Estimates, from a fitted model

For each compound: ML-estimated bandgap [electron-volts]; ML-estimated bulk modulus K [GPa]; ML-estimated linear thermal expansivity [ppm/K]; ML-estimated highest phonon frequency [cm⁻¹]
Ge3Ir2S3 is 1.1, 146, 7.2, 412
Mg2Sr2Fe4Se10 [P21/c] is 0.59, 40.1, 15.4, 303
AgBr5.64Cl0.36Cs2In is 2.5, 24.5, 27.6, 218
cubic PO2 [Fm-3m] is 6.1, 27.0, 21.3, 1286
Na3SeO4F is 5.3, 37.9, 27.2, 953
Sr5Si2P6 is 1.6, 53, 12.2, 487
ordered CdSi0.4Ge0.6As0.6P1.4 is 1.8, 78, 5.9, 458
Al0.67Mn0.33N is 2.9, 178, 5.7, 783
Na0.6Te2Ag0.4Ga is 1.3, 27.3, 20.6, 220
Rb2SnBr5.26F0.74 is 2.8, 12.7, 38.7, 310
V2P0.95As0.05O5 [C2/c] is 0.54, 142, 9.2, 1050
Sc4Nb2Zn4GeO17 is 3.9, 160, 7.8, 805
orthorhombic Br2Mo2Se [Cmcm] is 1.6, 24.8, 21.1, 341
CeTe0.09S1.91 is 2.0, 72, 13.6, 336
Nd3Nb6Bi7O30 is 3.2, 98, 8.7, 858
CdMg2(AsO4)2 is 4.6, 83, 8.7, 946